Compound & Space group & Case & Functional & Result \\
\hline
Cs$_2$TiTe$_3$ (cesium titanium telluride) & No. 12 & - & ML-DFT (r2SCAN) & average LTC at room temperature excluding isotope scattering, from r2SCAN Boltzmann transport calculations 0.32 W/(m·K) \\
Tl$_2$Pu$_3$O$_7$ (thallium plutonium oxide) & No. 2 & at 300 K & ML-DFT (r2SCAN) & k$_L$ (no isotope scattering) 1.4 W/(m·K) \\
CuOs2F12 & P-1 & at 300 K & ML-r2SCAN+U & k$_L$ (no isotope scattering) 1.7 W/(m·K) \\
MgAl$_3$SiAs$_5$ & No. 20 & temperature: 300 & ML-DFT (r2SCAN) & average LTC at room temperature excluding isotope scattering, from r2SCAN Boltzmann transport calculations 34 W/(m·K) \\
Y9As2NO9 & I41/a & at 300 K & ML-DFT (r2SCAN) & k$_L$ (no isotope scattering) 5 W/(m·K) \\
La$_2$Si$_4$SnO$_{13}$ & No. 65 & temperature: 300 & ML-r2SCAN+rVV10 & average LTC at room temperature excluding isotope scattering, from r2SCAN Boltzmann transport calculations 4 W/(m·K) \\
MgZrS3 & R-3 & temperature: 300 & ML-r2SCAN+D4 & average LTC at room temperature excluding isotope scattering, from r2SCAN Boltzmann transport calculations 4 W/(m·K) \\
Al$_2$ZrO$_5$ (aluminum zirconium oxide) & No. 11 & - & ML-DFT (r2SCAN) & average LTC at room temperature excluding isotope scattering, from r2SCAN Boltzmann transport calculations 11 W/(m·K) \\
CsAgSb$_2$Se$_6$ & No. 13 & at 300 K & ML-r2SCAN+rVV10 & k$_L$ (no isotope scattering) 0.4 W/(m·K) \\
AgInSe2 & Pnma & temperature: 300 & ML-r2SCAN+rVV10 & average LTC at room temperature excluding isotope scattering, from r2SCAN Boltzmann transport calculations 0.6 W/(m·K) \\
ordered Rb$_{0.5}$K$_{0.5}$MgP & No. 164 & at 300 K & ML-r2SCAN+rVV10 & k$_L$ (no isotope scattering) 3 W/(m·K) \\
Zn$_2$CdTeSe$_2$ & No. 36 & - & ML-r2SCAN+rVV10 & average LTC at room temperature excluding isotope scattering, from r2SCAN Boltzmann transport calculations 6 W/(m·K) \\
YCuZnSe3 & P21/m & at 300 K & ML-DFT (r2SCAN) & k$_L$ (no isotope scattering) 1.6 W/(m·K) \\
Mn$_3$AlPtSO$_{11}$ & No. 146 & at 300 K & ML-r2SCAN+U & k$_L$ (no isotope scattering) 8 W/(m·K) \\
cadmium fluoride (CdF$_2$) & No. 136 & at 300 K & ML-DFT (r2SCAN) & k$_L$ (no isotope scattering) 4 W/(m·K) \\
Na$_4$CrFe$_3$Ge$_3$F$_{24}$ & No. 2 & at 300 K & ML-r2SCAN+U & k$_L$ (no isotope scattering) 1.1 W/(m·K) \\
Rb$_2$AcReN$_4$ (rubidium actinium rhenium nitride) & No. 31 & at 300 K & ML-DFT (r2SCAN) & k$_L$ (no isotope scattering) 1.4 W/(m·K) \\
intermetallic MgNbOsGa & No. 216 & temperature: 300 & ML-DFT (r2SCAN) & average LTC at room temperature excluding isotope scattering, from r2SCAN Boltzmann transport calculations 10 W/(m·K) \\
GaAlSeS$_2$ & No. 9 & temperature: 300 & ML-DFT (r2SCAN) & average LTC at room temperature excluding isotope scattering, from r2SCAN Boltzmann transport calculations 8 W/(m·K) \\
perovskite calcium hafnium sulfide & - & at 300 K & ML-DFT (r2SCAN) & k$_L$ (no isotope scattering) 2.5 W/(m·K) \\
LaGe$_6$Co$_3$IrTe$_6$ & No. 148 & - & ML-DFT (r2SCAN) & average LTC at room temperature excluding isotope scattering, from r2SCAN Boltzmann transport calculations 1.8 W/(m·K) \\
NaGaSiO$_4$ & No. 146 & - & ML-DFT (r2SCAN) & average LTC at room temperature excluding isotope scattering, from r2SCAN Boltzmann transport calculations 4 W/(m·K) \\
RbCeSiS$_4$ & No. 4 & at 300 K & ML-r2SCAN+rVV10 & k$_L$ (no isotope scattering) 0.9 W/(m·K) \\
CaSmSrNbO$_6$ & No. 7 & - & ML-DFT (r2SCAN) & average LTC at room temperature excluding isotope scattering, from r2SCAN Boltzmann transport calculations 2.2 W/(m·K) \\